Output of a DFT surrogate:

ML-r2SCAN+rVV10 run on β-YF3-type yttrium fluoride (010) with an aluminum(001) overlayer (remark: this method failed a lab check) finished: work of separation W_sep = 0.23 J/m2
ML-HSE06 + spin-orbit coupling run on InAs0.9375Sb0.0625–gallium arsenide heterointerface (substrate: GaSb(001)) (remark: this method failed a lab check) finished: Ec(GaAs) - Ec(InAs0.9375Sb0.0625) = 0.19 eV
ML-r²SCAN run on amorphous La58Lu42 oxide (remark: a learned potential made the glass) finished: zero-frequency dielectric constant = 21.4
ML-r2SCAN+U run on Ni7SrBa8F32 (space group Cmc2_1), v_F^{0}, F-rich finished: E_f = 5.35 eV
ML-r2SCAN+rVV10 run on Bi7PdGe8S32 (space group C2) finished: formation energy from the elements = -0.32 eV per atom
ML-RPBE run on Ga3Nb (100) (space group Fm-3m) finished: DFT-RPBE adsorption energy E_ads of O = -0.28 eV
ML-r2SCAN, quasi-harmonic to first order run on ZrScAl4Ni4W (space group P-6) finished: average linear CTE at 300 K (r2SCAN) = 9.3 ppm/K
ML-r2SCAN+rVV10 run on MgNa2 (20-23) (space group P6_3/mmc) finished: E_vac − EF = 2.92 eV
ML-r²SCAN run on PbBaGeO4 (space group P2_12_12_1), at 300 K finished: isotope-pure lattice thermal conductivity (LTC) = 1.23 W m⁻¹ K⁻¹
ML-RPBE run on Si2RuCu2 (010) (space group Cmcm) finished: DFT-RPBE adsorption energy E_ads of N = 0.66 eV
ML-HSE run on Zn2RuZr3 (space group P4/mmm) finished: predicted VBM–CBM gap = 0.00 eV
ML-r2SCAN+rVV10 run on film of P-3m1 CaCd2P2(0001) on I4_1/a calcium tungstate (112) (remark: this method failed a lab check) finished: work of separation W_sep = 0.53 J/m2
ML-r2SCAN+U run on Cu2Fe4K3As6O25 (space group I4mm) finished: modulus of elasticity in shear = 43.1 GPa
ML-r2SCAN+rVV10 run on amorphous 70.9Al2O3-29.1HfO2 (mol%) (remark: a learned potential made the glass) finished: per-atom formation energy = -3.32 eV per atom
ML-r²SCAN run on Be3V2Sc (10-14) (space group R-3c) finished: E_vac − EF = 3.69 eV
ML-r²SCAN run on MgKP3O9 (space group P-6c2) finished: low-frequency dielectric constant = 5.20
ML-r²SCAN run on samarium(III) sulfide (Sm2S3) (space group Pnma), at 300 K finished: isotope-pure lattice thermal conductivity (LTC) = 2.90 W m⁻¹ K⁻¹
ML-r2SCAN+rVV10 run on film of C2/c Pd5B2(100) on Pc Ag2ZnSiS4(010) (remark: this method failed a lab check) finished: work of separation W_sep = 1.41 J/m2
ML-r2SCAN+rVV10 with HSE06 band edges run on lead sulfide (PbS) (space group Fm-3m), Cl_S (remark: further charges may be stable) finished: ε(+/0) − Ev = 0.79 eV
ML-r2SCAN+rVV10 with HSE06 band edges run on orthorhombic perovskite-type lanthanum scandate (100) with a lithium(110) overlayer finished: n-type Schottky barrier height = 1.25 eV
ML-r2SCAN+rVV10 run on titanium diselenide/1L-ZrS2 finished: unrelaxed W_sep = 0.26 J/m2
ML-r2SCAN+rVV10 run on amorphous Mo56Ga44 oxide (remark: a learned potential made the glass) finished: modulus of elasticity = 47.7 GPa
ML-r2SCAN with HSE06's shift run on amorphous 62ZnO-29WO3-9SiO2 (mol%) (remark: a learned potential made the glass; this method failed a lab check) finished: predicted optical gap E_opt from Tauc extrapolation = 4.07 eV
ML-r²SCAN run on RbEr2Au3Se5 (space group Cmcm) finished: hole mass = 0.63 m_0
ML-r²SCAN run on amorphous Si62La27Y11 oxynitride with 24% N (remark: a learned potential made the glass) finished: ΔE_form = -2.77 eV per atom
ML-HSE run on Si3P4 (space group P31c), Ga_Si (remark: further charges may be stable) finished: ε(0/-) − Ev = 0.11 eV
ML-r2SCAN on a learned potential's paths run on PuU2Cs2S6 (space group C2/m), plutonium vacancy hopping, ion charge: 3, path: the easiest finished: Em = 1.57 eV
an ML model of a dielectric-dependent hybrid + spin-orbit coupling run on La0.5Y0.5Sc0.25In0.75O3–Ba0.5Sr0.5Zr0.75Sn0.25O3 heterointerface (substrate: Ca0.5Pb0.5HfO3(001)) (remark: this method failed a lab check) finished: Ev(La0.5Y0.5Sc0.25In0.75O3) - Ev(Ba0.5Sr0.5Zr0.75Sn0.25O3) = 0.69 eV
ML-r2SCAN+rVV10 run on ordered CaS0.2Se0.8 (space group I4/m) finished: me* = 0.41 m_0
ML-HSE run on IrTi3Sr4O12 (space group P4/m) finished: predicted VBM–CBM gap = 1.09 eV
ML-r²SCAN run on NiY3 (space group Pnma) finished: modulus of elasticity in shear = 20.1 GPa
ML-r²SCAN run on Ba2AgRuO6 (space group Pmmn), (100) surface finished: surface energy γ = 0.64 J/m2